Estimated by a model fitted to DFT

- zirconium silicon selenide (001) grown on indium germanate (010): ML-estimated r2SCAN+rVV10 (remark: this method failed a lab check: work of separation) work of separation W_sep 0.51 J/m^2
- ytterbium disilicide (11-20) grown on indium monoselenide (0001) (P63/mmc): ML-estimated r2SCAN+rVV10 (remark: this method failed a lab check: work of separation) work of separation W_sep 0.6 J/m^2